Estimates for ideal, clean interfaces

crystal & theory & W_sep [J/m²] \\
\hline
CuInSe2 (101) (I-42d)/MgAl2C2 (0001) (P-3m1) & surrogate r²SCAN+rVV10 & 0.88 \\